These calculated values have been blurred a little, so none is exact.

As for the SiC(110) (F$\bar{4}$3m)/InOF(101) (Fddd) heterojunction, the ΔE$_c$ (SiC relative to InOF) with approximate r2SCAN+rVV10 with HSE06 band edges comes out at about -0.01 eV.
Next is the Sc$_2$O$_2$S(0001) (P6$_3$/mmc)/RbLuO$_2$(0001) (R$\bar{3}$m) heterojunction, where approximate r2SCAN+rVV10 with HSE06 band edges puts the ΔE$_c$ (Sc$_2$O$_2$S relative to RbLuO$_2$) at about -4.63 eV.
This section concerns the SrHBr(001) (P4/nmm)/C(111) (Fd$\bar{3}$m) heterojunction, whose ΔE$_c$ (SrHBr relative to C) in approximate r2SCAN+rVV10 with HSE06 band edges is -0.9 eV.
Here the ΔE$_c$ (BeS relative to Cu$_2$O) for F-43m BeS(110) on Pn-3m Cu2O(110) is given by approximate r2SCAN+rVV10 with HSE06 band edges as 0.9 eV.
What does approximate r2SCAN+rVV10 with HSE06 band edges give for the ΔE$_c$ (Si$_2$CN$_4$ relative to C) of the Si$_2$CN$_4$(100) (Aea2)/C(110) (Fd$\bar{3}$m) heterojunction? about -1.22 eV.
Modelling R3m GeTe(11-20) on I4/mcm Ba3SiO5(112) with approximate r2SCAN+rVV10 with HSE06 band edges, one finds that the ΔE$_c$ (GeTe relative to Ba$_3$SiO$_5$) is about -3.53 eV.
The ΔE$_c$ (CrN relative to Al$_2$O$_3$) obtained with approximate r2SCAN+rVV10 with HSE06 band edges for the CrN(100) (Fm$\bar{3}$m)/Al$_2$O$_3$(100) (C2/m) heterojunction is -1.39 eV.
We consider the MgO(100) (Fm$\bar{3}$m)/In$_2$Si$_2$O$_7$(010) (C2/m) heterojunction, for which the approximate r2SCAN+rVV10 with HSE06 band edges ΔE$_c$ (MgO relative to In$_2$Si$_2$O$_7$) is about 2.66 eV.
For reference, the approximate r2SCAN+rVV10 with HSE06 band edges ΔE$_c$ (YNiSb relative to GaSb) for the YNiSb(110) (F$\bar{4}$3m)/GaSb(110) (F$\bar{4}$3m) heterojunction is 0.28 eV.
